Properties predicted by machine learning for possibly hypothetical materials (not calculations).

Formula & Method & Remark & Electron barrier from the first layer into the second [eV] \\
\hline
In$_{0.25}$Al$_{0.375}$Ga$_{0.375}$As/AlAs$_{1-x}$Sb$_x$ (x = 0.25) heterostructure, pseudomorphic on In$_{0.375}$Al$_{0.625}$As(001) & ML-HSE06+SOC & this method failed a lab check & 0.22 \\
Zn$_x$Cd$_{1-x}$Se (x = 0.375)/In$_x$Ga$_{1-x}$As (x = 0.1875) heterostructure, pseudomorphic on InP(001) & ML-HSE06+SOC & this method failed a lab check & -0.07 \\
Hg$_{0.0625}$Cd$_{0.75}$Mg$_{0.1875}$Se$_{0.3125}$Te$_{0.6875}$/Hg$_{0.4375}$Zn$_{0.0625}$Mg$_{0.5}$Se$_{0.3125}$Te$_{0.6875}$ heterostructure, pseudomorphic on HgSe$_{0.125}$Te$_{0.875}$(001) & ML-HSE06+SOC & this method failed a lab check & -0.11 \\
In$_{0.4375}$Al$_{0.5}$Ga$_{0.0625}$As/In$_{0.5}$Al$_{0.25}$Ga$_{0.25}$P heterostructure, pseudomorphic on GaAs(001) & ML-HSE06+SOC & this method failed a lab check & 0.16 \\
Ge/Si$_{0.4375}$Ge$_{0.5}$Sn$_{0.0625}$ heterostructure, pseudomorphic on Ge(001) & ML-HSE06+SOC & this method failed a lab check & -0.18 \\
Zn0.875Mg0.125Te/Hg0.4375Mg0.5625Se on InP(001) & ML-HSE06+SOC & this method failed a lab check & -1.42 \\
Al$_{0.9375}$Ga$_{0.0625}$As$_{0.125}$P$_{0.875}$/In$_{0.75}$Al$_{0.25}$As$_{0.25}$P$_{0.75}$ heterostructure, pseudomorphic on InP(001) & ML-HSE06+SOC & this method failed a lab check & 0.20 \\
GaAs$_{1-x}$Sb$_x$ (x = 0.0625)/Al$_x$Ga$_{1-x}$As (x = 0.5) heterostructure, pseudomorphic on In$_{0.625}$Al$_{0.375}$P(001) & ML-HSE06+SOC & this method failed a lab check & 0.47 \\
In$_{0.1875}$Al$_{0.6875}$Ga$_{0.125}$As/Zn$_x$Cd$_{1-x}$Se (x = 0.3125) heterostructure, pseudomorphic on GaAs$_{0.5}$Sb$_{0.5}$(110) & ML-HSE06+SOC & this method failed a lab check & -0.66 \\
ZnO/Al$_x$Ga$_{1-x}$N (x = 0.3125) heterostructure, pseudomorphic on In$_{0.125}$Ga$_{0.875}$N(0001) & ML-HSE06+SOC & this method failed a lab check & 0.66 \\
GaAs0.25P0.75/In0.1875Ga0.8125Sb on In0.125Al0.875As(110) & ML-HSE06+SOC & this method failed a lab check & -0.10 \\
Zn$_x$Cd$_{1-x}$Se (x = 0.375)/In$_x$Al$_{1-x}$P (x = 0.5625) heterostructure, pseudomorphic on AlP$_{0.6875}$Sb$_{0.3125}$(001) & ML-HSE06+SOC & this method failed a lab check & 0.69 \\
In$_{0.5}$Al$_{0.3125}$Ga$_{0.1875}$As/GaP heterostructure, pseudomorphic on Ge(110) & ML-HSE06+SOC & this method failed a lab check & 0.21 \\
Si$_{1-x}$Ge$_x$ (x = 0.375)/Si$_{1-x}$Ge$_x$ (x = 0.125) heterostructure, pseudomorphic on Si$_{0.75}$Ge$_{0.25}$(001) & ML-HSE06+SOC & this method failed a lab check & -0.18 \\
InAs/In$_x$Ga$_{1-x}$Sb (x = 0.3125) heterostructure, pseudomorphic on GaAs$_{0.125}$Sb$_{0.875}$(001) & ML-HSE06+SOC & this method failed a lab check & 0.82 \\
Al$_{0.3125}$Ga$_{0.6875}$P$_{0.6875}$Sb$_{0.3125}$/Al$_x$Ga$_{1-x}$As (x = 0.1875) heterostructure, pseudomorphic on GaAs(001) & ML-HSE06+SOC & this method failed a lab check & -0.12 \\
Al$_{0.3125}$Ga$_{0.6875}$As$_{0.9375}$P$_{0.0625}$/Si$_{1-x}$Ge$_x$ (x = 0.875) heterostructure, pseudomorphic on In$_{0.3125}$Al$_{0.6875}$P(001) & ML-HSE06+SOC & this method failed a lab check & -0.19 \\
MgO/Al$_x$Ga$_{1-x}$N (x = 0.3125) heterostructure, pseudomorphic on Al$_{0.5}$Ga$_{0.5}$N(10$\bar{1}$0) & ML-HSE06+SOC & this method failed a lab check & -0.52 \\
Al$_x$Ga$_{1-x}$N (x = 0.1875)/In$_{0.125}$Al$_{0.25}$Ga$_{0.625}$N heterostructure, pseudomorphic on GaN(10$\bar{1}$0) & ML-HSE06+SOC & this method failed a lab check & -0.26 \\
In$_x$Al$_{1-x}$P (x = 0.1875)/MgS heterostructure, pseudomorphic on GaAs(110) & ML-HSE06+SOC & this method failed a lab check & 0.42 \\
Si$_{1-x}$Ge$_x$ (x = 0.71875)/Al$_{0.0625}$Ga$_{0.9375}$As$_{0.4375}$P$_{0.5625}$ heterostructure, pseudomorphic on In$_{0.125}$Ga$_{0.875}$As(001) & ML-HSE06+SOC & this method failed a lab check & 0.25 \\
In0.125Ga0.875As/GaAs0.75Sb0.25 on AlAs(001) & ML-HSE06+SOC & this method failed a lab check & 0.17 \\
GaSb/In$_x$Al$_{1-x}$P (x = 0.625) heterostructure, pseudomorphic on InP(110) & ML-HSE06+SOC & this method failed a lab check & -0.06 \\
In$_x$Ga$_{1-x}$P (x = 0.5625)/In$_x$Ga$_{1-x}$As (x = 0.9375) heterostructure, pseudomorphic on GaP$_{0.8125}$Sb$_{0.1875}$(001) & ML-HSE06+SOC & this method failed a lab check & -0.73 \\